Estimates from a network trained on simulations for known or invented materials:

When Ni3K2Se4 [Fddd, no. 70] is calculated with ML-r2SCAN, the isotropic average of the lattice thermal conductivity tensor at 300 K without isotopic disorder (phonon Boltzmann equation, r2SCAN meta-GGA) is 1.50 W/m·K.